At the ML-r2SCAN+rVV10 level, La₁₀Sb₃Te₅As₂ [Pmma, #51] shows an imaginary dielectric function ε_2 (interband only) at 3 eV of 7.49.
According to ML-r2SCAN+rVV10, Ba₄Ni₃BiSb₉ [P3̄m1, #164] has an imaginary dielectric function ε_2 (interband only) at 3 eV of 11.6.